- SmSi3PdRu4 (P6mm): ML-r2SCAN meta-GGA spectral reflectance R(λ) at 650 nm 53.7 %
- rhombohedral NaS2Sn (R-3m, rhombohedral): ML-r2SCAN meta-GGA spectral reflectance R(λ) at 650 nm 18.5 %
- orthorhombic As2Mg2NiPd (Ibam, orthorhombic): ML-r2SCAN meta-GGA spectral reflectance R(λ) at 650 nm 28.8 %
- Ca4Zn7SiAg4 (P4/nmm): ML-r2SCAN meta-GGA spectral reflectance R(λ) at 650 nm 72.7 %
- monoclinic Ca2LuSe4Sr (P2/m, monoclinic): ML-r²SCAN+rVV10 spectral reflectance R(λ) at 650 nm 7.4 %
- monoclinic GaNiY2 (P2_1/m, monoclinic): ML-r²SCAN+rVV10 spectral reflectance R(λ) at 650 nm 56.5 %
- F2Cu3AgGa4 (P-4m2): ML-r2SCAN meta-GGA spectral reflectance R(λ) at 650 nm 68.1 %
- rhombohedral CrHfTa3V3 (R-3, rhombohedral): ML-r2SCAN meta-GGA spectral reflectance R(λ) at 650 nm 57.5 %
- trigonal Cu14Ga2Pd3Pt8Ti2 (P-3, trigonal): ML-r2SCAN meta-GGA spectral reflectance R(λ) at 650 nm 62.5 %
- tetragonal Ag2NiSc (I-4m2, tetragonal): ML-r2SCAN meta-GGA spectral reflectance R(λ) at 650 nm 54.8 %
- orthorhombic Mg4NiSc (Pmma, orthorhombic): ML-r2SCAN meta-GGA spectral reflectance R(λ) at 650 nm 65.8 %
- Sr7Ag4PdPt2Au (Cmmm): ML-r2SCAN meta-GGA spectral reflectance R(λ) at 650 nm 52.8 %
- PtPd5Cu4 (P4/mmm): ML-r2SCAN meta-GGA spectral reflectance R(λ) at 650 nm 67.9 %
- tetragonal AlHf2Ni3 (P4mm, tetragonal): ML-r2SCAN meta-GGA spectral reflectance R(λ) at 650 nm 46.2 %
- TiSn7 (I4/mmm): ML-r2SCAN meta-GGA spectral reflectance R(λ) at 650 nm 73.0 %
- cubic CoMn2Zn (Pm-3m, cubic): ML-r2SCAN meta-GGA spectral reflectance R(λ) at 650 nm 50.9 %
- cubic AlCoMnNi (F-43m, cubic): ML-r2SCAN meta-GGA spectral reflectance R(λ) at 650 nm 51.5 %
- trigonal NiScSn6Sr2 (P-3m1, trigonal): ML-r2SCAN meta-GGA spectral reflectance R(λ) at 650 nm 57.5 %
- triclinic AuBiSi (P-1, triclinic): ML-r²SCAN+rVV10 spectral reflectance R(λ) at 650 nm 57.1 %
- Sr2AlBi4 (I4/mmm): ML-r²SCAN+rVV10 spectral reflectance R(λ) at 650 nm 69.2 %
- trigonal Mg2MnRu4Sc (P3m1, trigonal): ML-r2SCAN meta-GGA spectral reflectance R(λ) at 650 nm 62.7 %
- orthorhombic Ba3Pd4Sb4 (Pmmm, orthorhombic): ML-r2SCAN meta-GGA spectral reflectance R(λ) at 650 nm 38.4 %
- orthorhombic Al2Ba3Mg3P4 (Cmcm, orthorhombic): ML-r2SCAN meta-GGA spectral reflectance R(λ) at 650 nm 29.8 %
- orthorhombic Au4Cu4In3 (Immm, orthorhombic): ML-r2SCAN meta-GGA spectral reflectance R(λ) at 650 nm 80.2 %